At the ML-DFT (r2SCAN) level, tetragonal Sr<sub>2</sub>GaSb<sub>2</sub>P<sub>2</sub>Pd<sub>3</sub> [#115] shows a bulk over shear modulus of 2.92.
At the ML-r2SCAN+rVV10 level, BaCuIn [P63/mmc] shows a bulk over shear modulus of 3.26.
At the ML-DFT (r2SCAN) level, Mg3Ta9Cu8Ru4 [P4/mmm] shows a bulk over shear modulus of 2.27.
At the ML-r2SCAN+U level, Y3In4P3O26 [P-1] shows a bulk over shear modulus of 2.18.
At the ML-DFT (r2SCAN) level, tetragonal Ga<sub>2</sub>Ni<sub>2</sub>Sr [#129] shows a bulk over shear modulus of 3.56.
According to ML-DFT (r2SCAN), tetragonal HgV<sub>3</sub>Sc<sub>6</sub>Ba<sub>3</sub>Se<sub>11</sub> [#82] has a bulk over shear modulus of 2.02.
According to ML-r2SCAN+rVV10, monoclinic Fe<sub>4</sub>Tl<sub>3</sub>Te<sub>6</sub> [#12] has a bulk over shear modulus of 2.45.
According to ML-DFT (r2SCAN), hexagonal V<sub>4</sub>TiS<sub>8</sub> [#194] has a bulk over shear modulus of 1.176.
According to ML-DFT (r2SCAN), U2Ru6B [Fm-3m] has a bulk over shear modulus of 2.51.
At the ML-DFT (r2SCAN) level, monoclinic ordered Sr<sub>0.875</sub>Ca<sub>0.125</sub>MnAs<sub>2</sub> [#8] shows a bulk over shear modulus of 1.89.
According to ML-DFT (r2SCAN), Sc5VN6 [C2/m] has a bulk over shear modulus of 1.32.
According to ML-r2SCAN+rVV10, Ba2Zn3Sn3As3N2 [P21/m] has a bulk over shear modulus of 1.83.
According to ML-r2SCAN+rVV10, trigonal In<sub>2</sub>ScP [#147] has a bulk over shear modulus of 2.24.
According to ML-DFT (r2SCAN), rhombohedral Ti<sub>3</sub>Rb<sub>2</sub>K<sub>4</sub>Te<sub>3</sub>O<sub>18</sub> [#146] has a bulk over shear modulus of 1.80.
At the ML-r2SCAN+rVV10 level, tetragonal RhY<sub>2</sub>P<sub>4</sub> [#115] shows a bulk over shear modulus of 2.12.
According to ML-DFT (r2SCAN), TiVN [P4/nmm] has a bulk over shear modulus of 1.67.